These calculated values have been blurred a little, so none is exact

1. monoclinic HfO2 in P21/c, indium substituting for hafnium beside substitutional barium on the hafnium sublattice: approximate HSE06 (remark: the host may rearrange around Ba_Hf–In_Hf(-1); the host may rearrange around Ba_Hf(0)) stabilization energy of the pair in Ba_Hf(0) + In_Hf(-1) → Ba_Hf–In_Hf(-1) 0.8 eV
2. α-quartz SiO2, Hf replacing a Si atom paired with Hf in place of one Si atom: approximate HSE06 binding energy (positive if they attract) (Fermi level at the conduction band's bottom) 0.46 eV
3. 4H-SiC, single Ge atom replacing Si paired with the H interstitial at nearest-neighbour distance: approximate HSE06 defect-pair binding energy for Ge_Si(0) + H_i(+1) → Ge_Si–H_i(+1) -0.26 eV